Er2CoBa8 (space group P4/mmm) by ML-r2SCAN meta-GGA => elastic modulus 18.3 GPa
Al$_{7}$CoHf$_{7}$Pd$_{7}$SrZn (space group P4/nmm) by ML-r2SCAN meta-GGA => shear wave velocity 2.31 km s⁻¹